Machine-learning estimates for materials that may not exist (not first-principles results).

amorphous (La2O3)0.303(HfO2)0.592(Ta2O5)0.077(Nb2O5)0.028 by ML-r2SCAN+rVV10 (remark: a learned potential made the glass) => formation energy per atom -3.66 eV per atom
amorphous (TiO2)0.75(HfO2)0.16(BaO)0.09 by ML-r2SCAN+rVV10 (remark: a learned potential made the glass) => formation energy per atom -3.42 eV per atom
amorphous Hf19Sb25Se56 (at.%) by ML-r2SCAN+rVV10 (remark: a learned potential made the glass) => formation energy per atom -0.72 eV per atom
amorphous In61Zn21Li18 oxide by ML-r2SCAN+rVV10 (remark: a learned potential made the glass) => formation energy per atom -1.77 eV per atom
amorphous Ba0.71Si0.29O1.003N0.191 by ML-r2SCAN+rVV10 (remark: a learned potential made the glass) => formation energy per atom -2.77 eV per atom
amorphous (B2O3)0.818(GeO2)0.182 by ML-r2SCAN+rVV10 (remark: a learned potential made the glass) => formation energy per atom -2.46 eV per atom
amorphous In13Sb41Te46 (at.%) by ML-r2SCAN+rVV10 (remark: a learned potential made the glass) => formation energy per atom -0.04 eV per atom
amorphous (Al2O3)0.491(B2O3)0.295(TiO2)0.214 by ML-r2SCAN+rVV10 (remark: a learned potential made the glass) => formation energy per atom -2.99 eV per atom
amorphous (Al2O3)0.54(La2O3)0.23(WO3)0.23 by ML-r2SCAN+rVV10 (remark: a learned potential made the glass) => formation energy per atom -3.22 eV per atom
amorphous Zr47Si30Hf23 oxide by ML-r2SCAN+rVV10 (remark: a learned potential made the glass) => formation energy per atom -3.44 eV per atom
amorphous Ag7Ge27Sb46Se20 (at.%) by ML-r2SCAN+rVV10 (remark: a learned potential made the glass) => formation energy per atom 0.06 eV per atom
amorphous Fe36Co26Si20B18 (at.%) by ML-r2SCAN (remark: a learned potential made the glass) => formation energy per atom -0.10 eV per atom
amorphous As6S47Te41Se6 by ML-r2SCAN+rVV10 (remark: a learned potential made the glass) => formation energy per atom 0.12 eV per atom
amorphous Hf31Ge32Te37 (at.%) by ML-r2SCAN+rVV10 (remark: a learned potential made the glass) => formation energy per atom -0.43 eV per atom
amorphous Si0.67La0.27Hf0.06O1.624N0.161 by ML-r2SCAN+rVV10 (remark: a learned potential made the glass) => formation energy per atom -3.06 eV per atom
amorphous Sr91Ba9 oxynitride with 71% N by ML-r2SCAN+rVV10 (remark: a learned potential made the glass) => formation energy per atom -1.30 eV per atom
amorphous (La2O3)0.36(Ta2O5)0.33(Al2O3)0.31 by ML-r2SCAN+rVV10 (remark: a learned potential made the glass) => formation energy per atom -3.39 eV per atom
amorphous Ge11Te44S45 by ML-r2SCAN+rVV10 (remark: a learned potential made the glass) => formation energy per atom -0.02 eV per atom
amorphous Ti72Cu24Ge4 oxide by ML-r2SCAN+rVV10 (remark: a learned potential made the glass) => formation energy per atom -2.88 eV per atom
amorphous Co46Fe17Zr16B21 (at.%) by ML-r2SCAN (remark: a learned potential made the glass) => formation energy per atom -0.11 eV per atom
amorphous B0.87Zr0.13O0.656N0.606 by ML-r2SCAN+rVV10 (remark: a learned potential made the glass) => formation energy per atom -1.81 eV per atom
amorphous Co71Zr21Fe8 (at.%) by ML-r2SCAN (remark: a learned potential made the glass) => formation energy per atom -0.04 eV per atom
amorphous (ZnO)0.87(BaO)0.13 by ML-r2SCAN+rVV10 (remark: a learned potential made the glass) => formation energy per atom -1.72 eV per atom
melt-quenched amorphous Si0.88Al0.12OxNy (N/(N+O) = 0.62) by ML-r2SCAN+rVV10 (remark: a learned potential made the glass) => formation energy per atom -1.72 eV per atom
amorphous Sn6Ge11Te48Se35 (at.%) by ML-r2SCAN+rVV10 (remark: a learned potential made the glass) => formation energy per atom -0.04 eV per atom
amorphous (SnO2)0.902(In2O3)0.06(Ta2O5)0.027(WO3)0.011 by ML-r2SCAN+rVV10 (remark: a learned potential made the glass) => formation energy per atom -1.81 eV per atom
amorphous Al0.45Zr0.33Hf0.22O1.121N0.436 by ML-r2SCAN+rVV10 (remark: a learned potential made the glass) => formation energy per atom -2.89 eV per atom
amorphous Zn13As51Se36 (at.%) by ML-r2SCAN+rVV10 (remark: a learned potential made the glass) => formation energy per atom -0.11 eV per atom
amorphous Ge35Sb14Te51 (at.%) by ML-r2SCAN+rVV10 (remark: a learned potential made the glass) => formation energy per atom 0.06 eV per atom
amorphous Fe40Co24B20P16 (at.%) by ML-r2SCAN (remark: a learned potential made the glass) => formation energy per atom -0.11 eV per atom
amorphous S64W36 oxide by ML-r2SCAN+rVV10 (remark: a learned potential made the glass) => formation energy per atom -1.90 eV per atom
amorphous Si0.7Mg0.3O0.435N0.844 by ML-r2SCAN+rVV10 (remark: a learned potential made the glass) => formation energy per atom -1.71 eV per atom